Approximate values from a learned model (not simulated directly)

Task: estimate the ML-r2SCAN+U result for VMn2NaF8 (Cmmm).
Answer: mean electron mass 22 m_e

Task: estimate the ML-r2SCAN+rVV10 result for Rb2Ag2PaSe4 (C2/m).
Answer: mean electron mass 5 m_e

Task: estimate the ML-r2SCAN+U result for Pd2NiMn4F16 (Pnnm).
Answer: mean electron mass 5 m_e

Task: estimate the ML-r2SCAN+U result for Fe6Ti8Sr9Ge9O46 (Ia-3d).
Answer: mean electron mass 2.5 m_e

Q: What does ML-DFT-r2SCAN give for Cs3CrO8 (I-42m)?
A: The mean electron mass is 12 m_e.

Task: estimate the ML-DFT-r2SCAN result for Sn5Ta4Zr2O19 (R3).
Answer: mean electron mass 1.9 m_e

Task: estimate the ML-DFT-r2SCAN result for AgNaO (I4/mmm).
Answer: mean electron mass 0.6 m_e

Q: What does ML-r2SCAN+rVV10 give for H10C5Cl2O2 (Cc)?
A: The mean electron mass is 5 m_e.

Q: What does ML-r2SCAN+rVV10 give for K5OBr2I (Immm)?
A: The mean electron mass is 0.4 m_e.

Q: What does ML-DFT-r2SCAN give for MnY4O7 (Cm)?
A: The mean electron mass is 0.8 m_e.

Task: estimate the ML-DFT-r2SCAN result for Cs2LaGaW4O16 (C2/m).
Answer: mean electron mass 6 m_e

Q: What does ML-r2SCAN+rVV10 give for SrLi2S2 (P-3m1)?
A: The mean electron mass is 0.6 m_e.

Task: estimate the ML-DFT-r2SCAN result for Mg3PdF10 (C2/m).
Answer: mean electron mass 8 m_e

Q: What does ML-r2SCAN+rVV10 give for MgTe2I6 (Fddd)?
A: The mean electron mass is 0.7 m_e.

Task: estimate the ML-DFT-r2SCAN result for Ga23GdB8N32 (P1).
Answer: mean electron mass 0.3 m_e

Q: What does ML-r2SCAN+U give for H2Li3FeO4 (Pnnm)?
A: The mean electron mass is 25 m_e.

Task: estimate the ML-r2SCAN+rVV10 result for Sr2Ge2Se5 (I4/m).
Answer: mean electron mass 0.5 m_e

Q: What does ML-DFT-r2SCAN give for ZnK4F6 (P2)?
A: The mean electron mass is 0.6 m_e.

Task: estimate the ML-HSE06 with spin-orbit coupling where it matters result for Sm4Si2O7S3 (I41/amd) (carriers: electrons).
Answer: mean electron mass 1.5 m_e

Q: What does ML-r2SCAN+rVV10 give for Na2Zn2O3 (P41212)?
A: The mean electron mass is 0.3 m_e.

Q: What does ML-DFT-r2SCAN give for CdNaSiP3O11 (Pnma)?
A: The mean electron mass is 0.6 m_e.

Q: What does ML-DFT-r2SCAN give for NaSb (P212121)?
A: The mean electron mass is 0.4 m_e.

Q: What does ML-r2SCAN+rVV10 give for CaZnAsCl (R-3m)?
A: The mean electron mass is 0.27 m_e.

Q: What does ML-DFT-r2SCAN give for CoLi5Sr3H14 (P1)?
A: The mean electron mass is 1.4 m_e.

Task: estimate the ML-DFT-r2SCAN result for samarium disilicate (Sm2Si2O7) (P41212).
Answer: mean electron mass 0.7 m_e

Task: estimate the ML-DFT-r2SCAN result for copper selenate (CuSeO4) (C2/c).
Answer: mean electron mass 12 m_e

Task: estimate the ML-r2SCAN+U result for Ti3Mn2GeO12 (Cmmm).
Answer: mean electron mass 1.0 m_e

Q: What does ML-DFT-r2SCAN give for ErS3H3 (P63/m)?
A: The mean electron mass is 0.8 m_e.

Task: estimate the ML-r2SCAN+rVV10 result for edenharterite (PbTlAs3S6).
Answer: mean electron mass 1.1 m_e

Q: What does ML-r2SCAN+rVV10 give for Ba3SeS2 (P-3m1)?
A: The mean electron mass is 0.4 m_e.

Task: estimate the ML-DFT-r2SCAN result for Ti3Bi2O9 (Ima2).
Answer: mean electron mass 2.2 m_e

Task: estimate the ML-r2SCAN+rVV10 result for RaSr4Cl10 (R-3m).
Answer: mean electron mass 0.5 m_e